Machine-learning estimates, not calculations

| compound | functional | remark | ideal work of separation [J/m2] |
|---|---|---|---|
| MoN-terminated δ-MoN-type MoN(112̄0) covered by CuAu(101) | ML-predicted r²SCAN+rVV10 | this method has passed no lab check, and failed one on pairs that react | 2.8 |
| tetragonal ZrSiSe(001)/hexagonal Nb₄AlC₃(0001) interface | ML-predicted r²SCAN+rVV10 | - | 2.11 |
| D0a Cu₃Al(001)/face-centered cubic Rh(100) interface | ML-predicted r²SCAN+rVV10 | - | 4.26 |
| tetragonal Ba₂CaWO₆(001)/tetragonal Pb₂ZrTiO₆(110) [perovskite (100)] interface | ML-predicted r²SCAN+rVV10 | - | 2.83 |
| cubic MgTe₂(110)/tetragonal AlInP₂(100) [zincblende (110)] interface | ML-predicted r²SCAN+rVV10 | - | 0.75 |
| emplectite BiCuS₂(100)/4H-CdBr₂(0001) interface | ML-predicted r²SCAN+rVV10 | - | 0.26 |
| hexagonal Pm(0001)/tetragonal CuBSe₂(101) interface | ML-predicted r²SCAN+rVV10 | this method failed a lab check: work of separation | 2.24 |
| Pm-3m CuAu3(100) on Fm-3m AgBr(100) | ML-predicted r²SCAN+rVV10 | this method failed a lab check: work of separation | 1.28 |
| Cmcm ZrSi(010) on Pnma K2SO4(001) | ML-predicted r²SCAN+rVV10 | this method failed a lab check: work of separation | 0.37 |
| Ca(111) on NaCl(110) (rock salt structure) | ML-predicted r²SCAN+rVV10 | this method failed a lab check: a work of adhesion's change between two substrates | 0.51 |
| hexagonal WN(101̄2)/tetragonal Ba₂ZrO₄(001) interface | ML-predicted r²SCAN+rVV10 | this method failed a lab check: work of separation | 2.02 |
| oP₁₀-CrB₄(001)/hexagonal Ta₂GaC(0001) interface | ML-predicted r²SCAN+rVV10 | - | 5.41 |